Estimates, from a fitted model

# ML-estimated electrical resistivity [μΩ-cm]; ML-estimated thermal conductivity λ [W/(m K)]
Ce3InO0.6525Se0.2175 = 98 2.1
PtFeO2 = 9.4 90
In3AgCe = 43.3 18
Pb3MnSr5 = 184 0.9
Y3Rh4Sn13 = 84 10
Rh2SmSb2 = 69 13
Pd8Ga2Se = 39.4 19
Ho0.4Tm0.6InPd2 = 32.1 24